Values estimated by a neural network for materials that may not exist.

When (Al,Pr)Ox-inserted amorphous SiO2/HfO2 (inserted cations: 75% Al, 25% Pr) is calculated with ML-DFT-r2SCAN (remark: a learned potential made the glass; this method failed a lab check; the HfO2 is largely crystalline), the threshold shift is -0.139 V. We ran ML-RPBE on Pt2Co9Sr4 (210) (No. 41) and found that its adsorption energy of H by RPBE is -0.53 eV. We ran ML-HSE06+SOC on Si0.6875Ge0.21875Sn0.09375/Ge0.25Si0.75 grown on Ge(110) (remark: this method failed a lab check) and found that its hole barrier from the first layer into the second is 0.08 eV. We ran ML-r2SCAN+rVV10 with HSE06 band edges on orthorhombic magnesium silicon nitride (010) with a tetragonal Nb3B2 (110) overlayer, coincidence cell 2 (remark: this method failed a lab check) and found that its electron barrier is 2.56 eV. When the (001) surface of YbOCl (P4/nmm) (from the bulk band edges) is calculated with ML-DFT-r2SCAN, the ionization potential is 7.15 eV. When ZnGdGe (10-13) (No. 194) is calculated with ML-DFT-r2SCAN, the surface energy is 1.30 J/m². When amorphous Zn56Si26Ga15Al3 oxide is calculated with ML-r2SCAN+rVV10 (remark: a learned potential made the glass), the Young's modulus is 86 GPa. When a RhIn contact on germanium (111) is calculated with ML-r2SCAN with HSE06 band edges (remark: this method failed a lab check), the electron barrier is 0.67 eV. We ran ML-HSE06+SOC on Ge/AlAs0.6875P0.1875Sb0.125 on GaAs(001) (remark: this method failed a lab check) and found that its electron barrier from the first layer into the second is -0.12 eV. We ran an ML model of a learned potential on silicon magnesium oxynitride glass (Si0.54Mg0.46O0.786N0.503) and found that its density is 2.79 g/cm³. When NaScGaZr2N5 (P3m1) is calculated with ML-DFT-r2SCAN, the mean electron mass is 0.62 electron masses. We ran ML-r2SCAN+rVV10 on amorphous Ni54H46 at 1.963 g/cm³ (remark: a learned potential made the glass) and found that its formation energy is 0.11 eV/atom. We ran ML-r2SCAN+rVV10 on α-cristobalite-type silica (001) with a ruthenium aluminide (110) overlayer (remark: this method failed a lab check) and found that its work of separation is 2.06 J/m². We ran ML-r2SCAN+rVV10 on a monoclinic Pt3Si (11-1)/β-Mo2N (100) stack (remark: this method failed a lab check) and found that its work of separation is 3.54 J/m². We ran ML-r2SCAN with HSE06 band edges on a NiZn contact on β-Ga2O3 (001) (remark: this method failed a lab check) and found that its electron barrier is 0.78 eV. When Cs4SO4Se (No. 26) is calculated with ML-DFT-HSE06, the predicted band gap is 3.36 eV. When S0.74Ge0.13Se0.13 glass is calculated with ML-r2SCAN+rVV10 (remark: a learned potential made the glass), the density is 2.55 g/cm³. When amorphous Sb93Y7 oxide is calculated with an ML model of a learned potential, the density is 4.44 g/cm³. When Ga0.4375Al0.5625P/Al0.75In0.25P grown on AlAs0.625P0.375(001) is calculated with ML-HSE06+SOC (remark: this method failed a lab check), the electron barrier from the first layer into the second is 0.04 eV. We ran ML-r2SCAN and r2SCAN+rVV10 on CuLaBaTeS2 (No. 63) and found that its static permittivity is 13.3. When an orthorhombic cobalt sulfarsenide (010)/monoclinic tantalum oxynitride (100) stack is calculated with ML-r2SCAN+rVV10 (remark: this method failed a lab check), the work of separation is 0.99 J/m². We ran ML-DFT-r2SCAN on SnIn7Al11Hf7O42 (No. 2) and found that its electronic permittivity by r2SCAN is 4.17. When ZrHf2Se6 (No. 40) is calculated with ML-r2SCAN and r2SCAN+rVV10, the static permittivity is 24.9. We ran ML-r2SCAN+rVV10 with HSE06 band edges on a native In interstitial (In_i) in In2SrS4 (No. 70) (in the growth that favours it most) (remark: further charges may be stable) and found that its formation energy with Fermi level in mid gap is 0.47 eV. We ran ML-DFT-r2SCAN on a neutral Ge vacancy in Ir2Sn3Ge (R-3m) (Ge-rich) and found that its defect formation energy is 1.06 eV. When Sc3AsNi4 (No. 166) is calculated with ML-DFT-r2SCAN, the bulk modulus is 129 GPa. When Si0.52Al0.3Mg0.18O1.67 glass is calculated with ML-DFT-r2SCAN (remark: a learned potential made the glass), the formation energy is -2.97 eV/atom. We ran ML-r2SCAN+D4 on Co2O2FCl (P4mm) and found that its shear modulus is 33.9 GPa. We ran ML-r2SCAN+rVV10 with HSE06 band edges on Li on the Mg site (Li_Mg) in Mg2BaAs2 (No. 164) (remark: further charges may be stable) and found that its transition level above valence band (+1/0) is 0.01 eV. When Si0.59Sr0.41O1.59 glass is calculated with an ML model of a learned potential, the density is 3.30 g/cm³. We ran ML-DFT-r2SCAN on NaNd3ScO8 (Pc) and found that its bulk modulus is 115 GPa. When S vacancy in Rb2Pd3S4 (Fddd) is calculated with ML-DD-RSH-CAM (remark: further charges may be stable), the transition level above valence band (+1/0) is 0.51 eV.